Estimated by a model fitted to DFT

Compound, Space group, System, Method, Remark, Result
orthorhombic HfO2 (hafnium(IV) oxide), "Pca21, orthorhombic", complex formed by Li in an interstitial position and substitutional S on the O site, surrogate HSE06, shallow levels aren't counted, transition level above valence band (+5/+3) 1.29 eV
corundum (aluminum(III) oxide), -, complex formed by substitutional Y on the Al site and substitutional Fe on the Al site, ML-predicted HSE06, shallow levels aren't counted, transition level above valence band (+1/0) 1.27 eV